Estimates, from a fitted model

# ML-estimated band gap [eV]; ML-estimated static permittivity
CuSc0.8La0.2Se2 1.16 18.9
Ba2Mn2O11S2 2.66 9.8
BiHgIO2 2.43 23.3
Se5Sm2Sr2 2.23 15.3
AlBiSe3 1.11 29.9
Sr2.7Y0.3Ge0.63Sb2.37Se8 (Pnma, No. 62) 1.09 28.5
HfFe3Te3As4 0.23 30.8
Br4Os 1.22 5.8
Ba1.4654Sr0.2586H2.447Cl 3.33 10.2
Cu3HfN9P3Sc2 2.51 16.0
Ba2O10RbV3 2.87 10.3
KAl0.92Bi0.08O2 4.88 8.7
Cd0.18Zn0.82Se 2.40 9.2
Ho2S7Zr2 1.63 32.7
Mn0.8Mg0.2GeO3 3.66 10.5
NdO6SbSr2 4.03 17.1